A fitted model's guesses for real and hypothetical materials.

With ML-r²SCAN, we obtain for H4 K3 La8 O12 Rb1 (P2<sub>1</sub>/m) a highest phonon frequency of 1128 cm-1.
With ML-r2SCAN+rVV10, we obtain for Cs1 Gd1 Ge1 Te4 (P2<sub>1</sub>) a hydrostatic bulk modulus of 18 GPa.
Calculations on EuMn2(P2O7)2 (P-1) with ML-r2SCAN+U yield a vibrational free energy (1000 K) of -162 meV/atom.
Calculations on Br6 Gd1 Pb1 Rb1 (P-31c) with ML-r2SCAN+rVV10 shifted to the HSE06 gap yield a Abbe number of 29.9.
Calculations on PdCd8Te2 (C2/m) with ML-r²SCAN yield an interband ε2 (0.5 eV) of 44.3.
With ML-r²SCAN, we obtain for Hf2 O18 Ra3 Sr3 Ti4 (P-1) a distance to the next valence band of 0.001 eV.
With ML-r²SCAN, we obtain for Al3 Bi1 Cu2 (P4/mmm) an elastic constant (C12) of 61 GPa.
With ML-r²SCAN, we obtain for C1 Lu1 Te1 Ti1 (P-3m1) a formation energy with spin-orbit coupling of -0.87 eV/atom.
With ML-r²SCAN, we obtain for MgNi2Sn4 (R-3m) a size of the spin polarisation at Fermi level of 2.4 %.
Calculations on La2YGe4 (Immm) with ML-r²SCAN yield a Poisson ratio of 0.279.
With ML-r²SCAN, we obtain for Au4 Ni1 Sc5 (P4/mmm) an absorption of a small sphere in water (700 to 1350 nm) of 9.1 μm²/μm³.
With ML-r2SCAN + SOC, we obtain for Fr2NbAtBr5 (I4mm) a r2SCAN gap with the coupling of 0.38 eV.